(Gd,Tl)O$_x$-inserted amorphous SiO$_2$/HfO$_2$ (inserted cations: 75% Gd, 25% Tl) by ML-r²SCAN (remark: a learned potential made the glass; this method failed a lab check; the HfO2 is largely crystalline) -> ΔVt -0.64 V
Ba in Cu at 700 K by ML-r²SCAN -> intergranular segregation free energy -2.3 eV
SrYCuTe3 [Cmcm, #63] by ML-r2SCAN+rVV10 -> low-frequency dielectric constant 16
glassy aluminum lanthanum silicon oxynitride (La/(Al+La+Si) = 0.28, Si/(Al+La+Si) = 0.24, N/(N+O) = 0.34) by an ML model of a learned potential -> density 4.2 g/cm3
glassy Y$_{0.52}$As$_{0.4}$Se$_{0.08}$ by ML-r2SCAN+rVV10 (remark: a learned potential made the glass) -> Young's modulus (Y) 69 GPa
amorphous Mg0.7B0.3O1.15 on GaN by ML-r2SCAN with hybrid band edges (remark: a learned potential made the glass; this method failed a lab check) -> conduction-edge offset (Mg$_{0.7}$B$_{0.3}$O$_{1.15}$ relative to GaN) 2.2 eV
ScSiS [R$\bar{3}$m, rhombohedral], evaluated at temperature T = 300 K by ML-r2SCAN+rVV10 -> lattice thermal conductivity κ$_l$ in the absence of isotopic disorder 15 W/m·K
Sr5TaN5 [Pbcm] by ML-r²SCAN -> effective mass of electrons 0.4 mₑ
Tl$_2$FeBTe$_4$ [I$\bar{4}$2m, tetragonal], (001) slab by ML-r2SCAN+rVV10 -> surface energy γ 0.3 J m⁻²
La4ON2 [R-3m] by ML-r²SCAN -> shear modulus 24 GPa
crystalline IrN/amorphous Al$_2$O$_3$ stack, interfacial oxygen 7 nm⁻² by ML-r²SCAN (remark: a learned potential made the glass; this method failed a lab check) -> EWF 6.1 eV
glassy Si$_{0.77}$Ti$_{0.12}$Al$_{0.11}$O$_{1.94}$ by ML-r²SCAN (remark: a learned potential made the glass) -> estimated gap with tail states 3.4 eV
Na$_3$BAs$_2$ [C2/c, monoclinic], evaluated at temperature T = 300 K by ML-r2SCAN+rVV10 -> lattice thermal conductivity κ$_l$ in the absence of isotopic disorder 1.0 W/m·K
amorphous Ge43Zn42W15 oxide by ML-r2SCAN+rVV10 (remark: a learned potential made the glass) -> formation energy -1.8 eV/atom
CaCN$_2$(01$\bar{1}$2) [R$\bar{3}$m]/Ge(100) [Fd$\bar{3}$m] interface by ML-r2SCAN+rVV10 with HSE06 band edges -> barrier height for holes going from CaCN$_2$ to Ge -2.7 eV
(In,B)O$_x$-inserted amorphous SiO$_2$/HfO$_2$ (inserted cations: 75% In, 25% B) by ML-r²SCAN (remark: a learned potential made the glass; this method failed a lab check; the HfO2 is largely crystalline) -> ΔVt -0.13 V